Rough figures, taken from calculations and perturbed at random.

Modelling Pd hopping between interstitial positions in monoclinic zirconia (neutral charge state) with approximate r²SCAN, one finds that the E_mig within the (1 0 0) plane is 2.55 eV.
With exchange and correlation described by approximate r²SCAN, the GB segregation energy E_seg per defect for the C-doped Mo Σ17(530) grain boundary (interstitial site 1) is about -2.43 eV.
Next is the interface of Ge with ZnSeTe (Te content 6.25%), strained to Ge (110), where approximate HSE06 with spin–orbit coupling puts the band offset VBM(first layer) − VBM(second layer) at about 1.60 eV.
Using approximate r²SCAN, we find that the association energy for Ba_{Hf}^× + Ca_{Hf}^× -> (Ba_{Hf}-Ca_{Hf})^× (energy cost of separating the pair) for a defect pair of a Ba substitutional on Hf and a Ca substitutional on Hf in monoclinic hafnium oxide (P21/c) (remark: the host may rearrange around Ba_Hf–Ca_Hf(0); the host may rearrange around Ba_Hf(0); the host may rearrange around Ca_Hf(0)) is about 2.1 eV.
The approximate r2SCAN+rVV10 with HSE06 band edges result for the band offset VBM(film) − VBM(substrate) of P21/c Pb2O3(10-1) on F-43m CdS(110) is -0.28 eV.
